The accepted ML-estimated elastic constant C12 of Zr0.82Y0.18O1.909 is 168 GPa.